ML-r2SCAN+rVV10 predicts that Sr4P2O (001) [I4/mmm] with a copper zinc germanium sulfide (001) [I-42m] overlayer has an interfacial dipole of 1.15 eV.
ML-r2SCAN meta-GGA predicts that Ti2Cr3C3 (space group C2/m) has a ρ_calc of 5.61 g/cm^3.